{"formula": "Ga₅P₃Te₂S", "sg": "Pmm2", "xc": "ML-r2SCAN+rVV10", "m_h [mₑ]": 0.48}
{"formula": "TcV₄Os₅", "sg": "P4/mmm", "xc": "ML-DFT-PBEsol", "rigidity modulus [GPa]": 143}
{"formula": "amorphous Ta53Hf42Mg5 oxide", "xc": "ML-r2SCAN with HSE06's shift", "remark": "a learned potential made the glass; this method failed a lab check", "estimated optical band gap (Tauc) [eV]": 4.82}
{"formula": "BaSnN₂", "sg": "I4̄2d", "case": "vacant N site", "xc": "ML-DD-RSH-CAM", "remark": "further charges may be stable", "E(+1/0) - E_VBM [eV]": 2.07}